Estimates for ideal, clean interfaces

Calculations on tetragonal TaRu(101) on a rhombohedral HgIn(01$\bar{1}$2) substrate with surrogate r2SCAN+rVV10 yield a work per unit area to separate the interface into two free surfaces of 2.5 J/m2.
Calculations on orthorhombic Bi$_2$TeO$_5$(100) on a tetragonal Sr$_3$Ti$_2$O$_7$(001) substrate with surrogate r2SCAN+rVV10 yield a work per unit area to separate the interface into two free surfaces of 1 J/m2.
With surrogate r2SCAN+rVV10, we obtain for P63/mmc NiSb(10-11) on Fm-3m Li2O(111) (remark: this method failed a lab check: work of separation) a work per unit area to separate the interface into two free surfaces of 0.9 J/m2.
Calculations on cubic ZnS(111)A on a cubic GaP(111)B substrate with surrogate r2SCAN+rVV10 yield a work per unit area to separate the interface into two free surfaces of 2.2 J/m2.
Calculations on hexagonal AgAlO$_2$(11$\bar{2}$0) on a hexagonal AlN(10$\bar{1}$0) substrate with surrogate r2SCAN+rVV10 yield a work per unit area to separate the interface into two free surfaces of 2.5 J/m2.
With surrogate r2SCAN+rVV10, we obtain for TiSi$_2$(001) [Cmcm] on a tetragonal CdGeAs$_2$(110) substrate (remark: this method failed a lab check: work of separation) a work per unit area to separate the interface into two free surfaces of 1.4 J/m2.
Calculations on Pm-3n Nb3Pt(110) on Pm-3m ErMg(100) with surrogate r2SCAN+rVV10 yield a work per unit area to separate the interface into two free surfaces of 3.7 J/m2.
With surrogate r2SCAN+rVV10, we obtain for Cmcm ZrTe5(010) on R-3m La2GeI2(0001) (remark: this method failed a lab check: work of separation) a work per unit area to separate the interface into two free surfaces of 0.2 J/m2.
With surrogate r2SCAN+rVV10, we obtain for orthorhombic MgB$_4$(100) on an orthorhombic GeSe(100) substrate a work per unit area to separate the interface into two free surfaces of 0.6 J/m2.
Calculations on cubic Pt(110) on an orthorhombic CaSnO$_3$(001) substrate with surrogate r2SCAN+rVV10 (remark: this method failed a lab check: work of separation) yield a work per unit area to separate the interface into two free surfaces of 2.2 J/m2.
Calculations on cubic CoSi(100) on a tetragonal CoPt(001) substrate with surrogate r2SCAN+rVV10 yield a work per unit area to separate the interface into two free surfaces of 3.8 J/m2.
Calculations on tetragonal ZrSiSe(001) on a cubic Cu$_3$Au(100) substrate with surrogate r2SCAN+rVV10 yield a work per unit area to separate the interface into two free surfaces of 1.5 J/m2.
With surrogate r2SCAN+rVV10, we obtain for cubic ZrN(100) on a tetragonal MnGa(001) substrate a work per unit area to separate the interface into two free surfaces of 2.2 J/m2.
With surrogate r2SCAN+rVV10, we obtain for hexagonal YB$_2$(10$\bar{1}$1) on a cubic LaSb(100) substrate a work per unit area to separate the interface into two free surfaces of 1.4 J/m2.
Calculations on monoclinic As$_2$Te$_3$(001) on a trigonal Li$_2$CeP$_2$(0001) substrate with surrogate r2SCAN+rVV10 yield a work per unit area to separate the interface into two free surfaces of 0.4 J/m2.
With surrogate r2SCAN+rVV10, we obtain for cubic YPt$_3$(111) on a rhombohedral PdCoO$_2$(01$\bar{1}$5) substrate a work per unit area to separate the interface into two free surfaces of 2.6 J/m2.
With surrogate r2SCAN+rVV10, we obtain for cubic Al(110) on a tetragonal SrHCl(001) substrate (remark: this method failed a lab check: work of separation) a work per unit area to separate the interface into two free surfaces of 0.3 J/m2.
With surrogate r2SCAN+rVV10, we obtain for Pt(111) bonded to CoSi$_2$(111) (remark: this method has passed no lab check, and failed one on pairs that react) a reversible work per unit area to separate the interface into two free surfaces of 4.4 J/m2.
With surrogate r2SCAN+rVV10, we obtain for hexagonal Ti(0001) on an orthorhombic CuTe(001) substrate a work per unit area to separate the interface into two free surfaces of 2.1 J/m2.
Calculations on cubic HfN(100) on a cubic CaF$_2$(111) substrate with surrogate r2SCAN+rVV10 (remark: this method failed a lab check: work of separation) yield a work per unit area to separate the interface into two free surfaces of 1.1 J/m2.
Calculations on monoclinic NdS$_2$(010) on a cubic AlP(110) substrate with surrogate r2SCAN+rVV10 yield a work per unit area to separate the interface into two free surfaces of 0.9 J/m2.
With surrogate r2SCAN+rVV10, we obtain for cubic Nb$_3$Ge(100) on a cubic Mo(110) substrate a work per unit area to separate the interface into two free surfaces of 4.5 J/m2.
With surrogate r2SCAN+rVV10, we obtain for cubic Mo$_3$Ga(110) on a cubic PrCd(110) substrate a work per unit area to separate the interface into two free surfaces of 3.1 J/m2.
With surrogate r2SCAN+rVV10, we obtain for cubic ScB$_{12}$(111) on a hexagonal BeO(0001)A substrate (remark: this method failed a lab check: work of separation) a work per unit area to separate the interface into two free surfaces of 3.1 J/m2.